Q: What does ML-G0W0 with spin-orbit coupling give for Pb2GeTeS2 (R3)?
A: The estimated band-gap energy is 0.95 eV.

Q: What does ML-r2SCAN+rVV10 give for a-Ta2O5–TiO2–ZrO2 (65.3 mol% Ta2O5, 24.8 mol% TiO2, 9.9 mol% ZrO2) (remark: a learned potential made the glass)?
A: The elastic modulus is 96 GPa.

Task: estimate the ML-HSE06+SOC result for Cd0.875Mg0.125Te/Hg0.4375Cd0.125Mg0.4375Se on CdTe(001) (remark: this method failed a lab check).
Answer: CBM of the second layer relative to the first layer -0.84 eV

Task: estimate the ML-r2SCAN result for amorphous S52Zn48 oxide (remark: a learned potential made the glass).
Answer: static relative permittivity 7.49

Task: estimate the ML-r2SCAN result for PdIr2Al5 (I4/mmm).
Answer: E_f -0.84 eV atom⁻¹

Q: What does ML-HSE06 give for S on As's site in As2S3 (C2/m) (remark: further charges may be stable)?
A: The acceptor ionization energy (-1/0) is 0.66 eV.

Q: What does ML-HSE06 give for Na2MgTe2 (Ibam)?
A: The estimated band-gap energy is 3.00 eV.

Q: What does ML-r2SCAN+rVV10 give for Ba6SbPI3N (C2/c)?
A: The electron effective mass m* is 0.57 m_0.

Task: estimate the ML-r2SCAN+rVV10, from the Fermi surface result for CuGa22SnO32 (P-42m).
Answer: average plasma frequency ω_p 1.11 eV

Q: What does ML-r2SCAN give for NaBiTi2O6 (P-1)?
A: The electron effective mass m* is 2.34 m_0.

Q: What does ML-r2SCAN+rVV10 with HSE06 band edges give for Mo(110)/Sr2TiO4(001)?
A: The barrier height Φ_Bn is -0.08 eV.

Q: What does ML-r2SCAN+rVV10 with HSE06 band edges give for CoAl(110)/La-terminated La2SiO5(010)?
A: The barrier height Φ_Bn is 2.35 eV.

Q: What does ML-r2SCAN give for Cr5NiRh6 (Immm)?
A: The estimated band-gap energy is 0.00 eV.

Q: What does an ML model of a dielectric-dependent hybrid+SOC give for La0.5Bi0.5LuO3/NaNbO3, (001) orientation, at the in-plane lattice constant of LaScO3 (remark: this method failed a lab check)?
A: The VBM of the first layer relative to the second layer is 0.70 eV.

Q: What does ML-r2SCAN give for a (100) slab of HgTe (Fm-3m)?
A: The electron work function is 4.99 eV.

Q: What does ML-r2SCAN give for a (10-1) slab of Y3CoCu (C2/m)?
A: The electron work function is 2.95 eV.

Q: What does ML-r2SCAN give for Sc5Al4Co6SiRu4 (C2/m)?
A: The E_f is -0.50 eV atom⁻¹.

Q: What does ML-DD-r2SCANH with spin-orbit coupling give for AgSbTe (Pnma)?
A: The estimated band-gap energy is 0.36 eV.

Task: estimate the ML-r2SCAN+rVV10 result for a-Si0.6Mg0.16Sr0.12B0.12O0.54N0.75 (remark: a learned potential made the glass).
Answer: mass density ρ_m 3.01 g/cm³

Task: estimate the ML model of the study of a defect (r2SCAN+rVV10, against HSE06's band edges) result for a missing Te atom in Cs5Cd4P2Te2Cl3 (P4/mmm) (remark: further charges may be stable).
Answer: defect formation enthalpy at mid-gap E_F under the growth conditions most favourable to the defect 0.89 eV

Q: What does ML-r2SCAN give for the Re3Tl–ZrO2 interface (remark: a learned potential made the glass; this method failed a lab check)?
A: The effective work function of the metal on the dielectric is 4.27 eV.

Task: estimate the ML-r2SCAN+rVV10 result for Tl2GeSnS4 (C2/c).
Answer: shear modulus G 10.8 GPa

Task: estimate the ML-r2SCAN result for a (100) slab of InS3 (P-42_1m) (from the bulk band edges).
Answer: VBM depth below vacuum 6.03 eV

Q: What does ML-r2SCAN+rVV10 give for hexagonal Mg(10-11) on top of orthorhombic PbBr2(101), coincidence cell 2 (remark: this method failed a lab check)?
A: The separation work is 0.54 J m⁻².

Q: What does ML-HSE06 give for a Se atom occupying a P lattice site in BaSn2P2 (P4_2mc) (remark: further charges may be stable)?
A: The charge-state transition level (0/+1) referenced to the VBM is 1.15 eV.

Q: What does ML-r2SCAN give for a neutral missing Cu atom in RhPtCuSn (F-43m) (Cu-rich)?
A: The formation energy is 0.06 eV.

Task: estimate the ML-r2SCAN result for Pb2Si3O6(CO3)2 (P4/m) (temperature: 300).
Answer: isotropic average of the lattice thermal conductivity tensor at 300 K without isotopic disorder (phonon Boltzmann equation, r2SCAN meta-GGA) 1.21 W/(m K)

Q: What does ML-r2SCAN give for a-SiO2–MgO (93 mol% SiO2, 7 mol% MgO) (remark: a learned potential made the glass)?
A: The formation energy per atom (ΔE_f) is -2.91 eV atom⁻¹.

Q: What does ML-r2SCAN with hybrid band edges give for the Si0.7Zr0.3O2/InSb insulator-semiconductor interface (remark: a learned potential made the glass; this method failed a lab check)?
A: The CBM of the insulator relative to the semiconductor is 4.18 eV.

Q: What does ML-r2SCAN give for RhPO4 (C2/m) (temperature: 300)?
A: The isotropic average of the lattice thermal conductivity tensor at 300 K without isotopic disorder (phonon Boltzmann equation, r2SCAN meta-GGA) is 29.7 W/(m K).

Task: estimate the ML-r2SCAN+rVV10 result for amorphous Y38Ta36Ni26 oxide (remark: a learned potential made the glass).
Answer: formation energy per atom (E_form) -3.18 eV atom⁻¹

Q: What does ML-r2SCAN+rVV10 give for a-In2O3-ZnO-Ga2O3 (molar ratio 35.6:51.9:12.6) (remark: a learned potential made the glass)?
A: The elastic modulus is 104 GPa.